| Compound | Symmetry | Functional | Electron polaron effective mass [m0] |
|---|---|---|---|
| Ag2CdGeS4 | Pmn21 | ML-r²SCAN | 0.179 |
| KHSO4 | P1 | ML-r²SCAN | 1.45 |